crystal & symmetry & system & method & result \\
\hline
cubic ErCoTe(331) & Fm-3m & - & ML-RPBE & H adsorption energy (RPBE) -0.85 eV \\
orthorhombic Co$_3$Al$_3$Si$_2$(013) & Pnna & - & ML-RPBE & N adsorption energy (RPBE) -0.37 eV \\
cubic BaPtS(111) & P2$_1$3 & - & ML-RPBE & RPBE adsorption energy of CO -1.36 eV \\
monoclinic TaPd$_6$In$_5$(001) & P2/m & - & ML-DFT (r2SCAN) & energy of adsorption of OH (r²SCAN meta-GGA) 0.05 eV \\
cubic CAu$_3$(111) & Pm-3m & - & ML-RPBE & N adsorption energy (RPBE) 1.12 eV \\
rhombohedral AmSbTe$_3$(11-20) & R3m & - & an ML model of the study of adsorption in HSE06+D4 (starting from r2SCAN's structures) & E$_{ads}$(H) from HSE06+D4 0.13 eV \\
TaRh3Al2 & P-3m1 & (0001) surface & ML-RPBE & H adsorption energy (RPBE) 0.08 eV \\
MgS & F-43m & (110) surface & ML-RPBE & RPBE adsorption energy of CO -0.27 eV \\
CaSi6 & Pm-3m & (111) surface & ML-DFT (r2SCAN) & fluorine adsorption energy calculated with the r²SCAN functional -1.84 eV \\
Sn(OH)Br & R3m & (0001) surface & an ML model of the study of adsorption in HSE06+D4 (starting from r2SCAN's structures) & E$_{ads}$(O) from HSE06+D4 2.85 eV \\
tetragonal Hf$_2$GeSi$_3$(100) & I-4m2 & - & ML-DFT (r2SCAN) & oxygen adsorption energy calculated with the r²SCAN functional -2.04 eV \\
tetragonal NiCu$_2$Sn$_6$(112) & P4bm & - & ML-RPBE & O adsorption energy (RPBE) 0.82 eV \\